compound & space group & case & theory & remark & result \\
\hline
LaAl₀.₂₅In₀.₇₅O₃/YGa₀.₂₅Lu₀.₇₅O₃ interface, strained to BaSnO₃ (001) & - & - & an ML model of a dielectric-dependent hybrid with spin–orbit coupling & this method failed a lab check & conduction band discontinuity ΔEc (positive if higher in YGa₀.₂₅Lu₀.₇₅O₃) 0.7 eV \\
Sc₂FeB₄Ir₃ & P4mm & (1 0 3) surface plane & ML-DFT-r2SCAN & - & E_surf 2.2 J m⁻² \\
Fm-3m HfO2(111) on Pnma PtSi(100) & - & - & ML-r2SCAN+rVV10 & this method failed a lab check & interfacial work of separation 1.4 J m⁻² \\
WNbZnRu & Pmmm & - & ML-DFT-r2SCAN & - & estimated electronic band gap 0.0 eV \\
La₃Tb₂Ga₄PPt₈ & Cmm2 & - & ML-DFT-r2SCAN & - & B0 125 GPa \\
alpha-Mg₂C₃ & - & B(C) defect & ML-r2SCAN with HSE06 band edges & further charges may be stable & transition level ε(-/0) measured from the VBM 0.7 eV \\
C2H11N2O4P & P21/c & - & ML-DFT-r2SCAN & - & ion-clamped dielectric constant (r²SCAN) 2.4 \\
MgRh₅P & P4/mmm & V(Rh)⁰ defect, Rh-rich growth conditions & ML-DFT-r2SCAN & - & energy of formation 1.2 eV \\